The following values are all machine-learning estimates of the named functional's results, rather than calculations or measurements. Some random noise has been added.

The estimated HSE06 data give the neutral-state binding energy for the Cl_O substitutional defect and one Li atom in an interstitial position in adjacent positions in the litharge-type SnO lattice as 0.52 eV.
With estimated HSE06, the pairing energy (isolated neutral defects minus neutral pair, positive if bound) for the Y-on-Si substitution paired with the Na_Ge substitutional defect at nearest-neighbour distance in SiGe, ordered as zinc blende (the real alloy is random) is 3.4 eV.
For the W vacancy directly beside substitutional Zr on the W site in bulk 2H-WSe2 (remark: all defects neutral), the estimated HSE06 binding energy is about 0.1 eV.
Question: For an extra Nb atom between lattice sites sitting between the LaGe film and the Si(001) surface (remark: an idealized interface), what is the interfacial dopant segregation energy in estimated r2SCAN? Answer: -1.3 eV.
Estimated r2SCAN minimum segregation energy (interface minus semiconductor interior, at the most favourable site) for the C-on-Si substitution at the plane of contact between NbGe2 and Si(111) (remark: an idealized interface): about -0.7 eV.
